None of the values below was calculated or measured; each is a machine-learned estimate of what the named method would yield. Some random noise has been added.

Estimated r2SCAN meta-GGA relaxed adhesion energy (work per area to split the interface, minimized over which surface keeps the impurity) for an overlayer of Re(0001) on ZrO2(-111) (baddeleyite structure) with F at an areal density of 4.5 nm^-2 at the buried interface (remark: not checked against measurements): 1.22 J m⁻².
Question: For Zn(0001) on Ti-terminated Ti5Si3(10-11) (Mn5Si3 type) with 5.7 atoms/nm² of C trapped beneath the film (remark: not checked against measurements), what is the relaxed film-substrate work of separation in estimated r2SCAN meta-GGA? Answer: 1.5 J m⁻².
For the TiN(001)/TiSi-terminated Ti5Si3(0001) (Mn5Si3 type) boundary decorated with 13.2 Cl atoms per square nanometre (remark: this method has passed no lab check, and failed one on pairs that react), the estimated r2SCAN+rVV10 impurity-modified work of separation is 1.5 J m⁻².
The estimated r2SCAN meta-GGA data give the relaxed adhesion energy (work per area to split the interface, minimized over which surface keeps the impurity) for Au(111) on SiC(110) (zinc blende structure) with a sheet density of 6.4e14 S atoms per cm² trapped beneath the film (remark: not checked against measurements) as 0.1 J m⁻².
The value we adopt for the estimated r2SCAN+rVV10 relaxed work of separation (cost per unit area of detaching the film, with the impurity on the more favourable face) of Ag(111) on IrO2(100) (rutile type) with 11.3 atoms of S per square nanometre where the two meet (remark: this method has passed no lab check, and failed one on pairs that react) is 1.6 J m⁻².
For the relaxed film-substrate work of separation of an interface holding H at a dose of 2.2e14 cm^-2 between AgMg(110) and Mg-terminated MgB2(0001) (aluminium diboride type) (remark: this method has passed no lab check, and failed one on pairs that react), estimated r2SCAN+rVV10 yields about 2.0 J m⁻².
The estimated r2SCAN+rVV10 work of separation for the Cu(111)/IrO2(101) (rutile type) junction incorporating 8.2e14 atoms/cm² of Al (remark: this method has passed no lab check, and failed one on pairs that react) is 1.8 J m⁻².
Q: What is the estimated r2SCAN meta-GGA work of separation for a layer of Pb(001) on a substrate of WSi2(110) (molybdenum disilicide type) with H at 0.58 monolayer coverage sandwiched between them (remark: not checked against measurements)? A: 0.6 J m⁻².
